Properties predicted by machine learning:

formula & method & remark & conduction band lineup (NaSbO$_3$ measured from SrSnO$_3$) [eV] \\
\hline
strontium stannate/sodium antimonate interface, pseudomorphic on Ba$_{0.5}$Pb$_{0.5}$Hf$_{0.25}$Sn$_{0.75}$O$_3$(001) & an ML model of a dielectric-dependent hybrid + SOC & this method failed a lab check & -1.53 \\